Estimated by a model fitted to DFT

Fm-3m CoSi2(111) on R-3 BaSnF6(01-12) was studied in ML-predicted r²SCAN+rVV10 (remark: this method failed a lab check: work of separation), where its work of separation equals 0.57 J/m².

Within ML-predicted r²SCAN+rVV10, F-43m GaAs(110) on P63/mmc YSF(10-10) is found to have a work of separation of 0.73 J/m².

Within ML-predicted r²SCAN+rVV10, Pm-3m ThTe(110) on Fd-3m CoAl2O4(110) (remark: this method failed a lab check: work of separation) is found to have a work of separation of 2.03 J/m².

the pseudobrookite-structured Ta3N5(011)–CuPd(110) interface was studied in ML-predicted r²SCAN+rVV10 (remark: this method failed its lab check), where its work of separation equals 1.76 J/m².

P63/mmc Al5C3N(0001) on P-3m1 CaMg2As2(0001) was studied in ML-predicted r²SCAN+rVV10, where its work of separation equals 0.65 J/m².

Within ML-predicted r²SCAN+rVV10, P63/mmc Zn(0001) on Pnma SrCaSi(100) (remark: this method failed a lab check: work of separation) is found to have a work of separation of 1.3 J/m².

Within ML-predicted r²SCAN+rVV10, Pm-3n Nb3Sn(110) on Cmcm ZrSi2(001) is found to have a work of separation of 4.25 J/m².

Within ML-predicted r²SCAN+rVV10, P63/mmc Zr2InN(0001) on Pnma SrIn2O4(001) (remark: this method failed a lab check: work of separation) is found to have a work of separation of 3.81 J/m².

P4/mmm Sr2Nb5O9(001) on R-3m Ba3V2O8(0001) was studied in ML-predicted r²SCAN+rVV10 (remark: this method failed a lab check: work of separation), where its work of separation equals 0.86 J/m².

Within ML-predicted r²SCAN+rVV10, P63/mmc MnAs(10-10) on I41md NbAs(001) is found to have a work of separation of 2.83 J/m².

Pnma SrY2O4(001) on P21/m TiS3(001) was studied in ML-predicted r²SCAN+rVV10, where its work of separation equals 0.53 J/m².

Within ML-predicted r²SCAN+rVV10, Pm-3m NiAl(110) on Pnnm RuSb2(110) (remark: this method failed a lab check: work of separation) is found to have a work of separation of 1.33 J/m².

I4/mmm NbGa3(001) on Fd-3m HfW2(100) was studied in ML-predicted r²SCAN+rVV10, where its work of separation equals 4.55 J/m².

Within ML-predicted r²SCAN+rVV10, F-43m InP(110) on R-3m B6P(10-11) is found to have a work of separation of 2.28 J/m².

C2/m TaTe2(20-1) on Pm-3m TiRe(111) was studied in ML-predicted r²SCAN+rVV10, where its work of separation equals 2.1 J/m².

P-6m2 LiPd(0001) on P63/mcm Hf5Ge3(10-10) was studied in ML-predicted r²SCAN+rVV10, where its work of separation equals 3.99 J/m².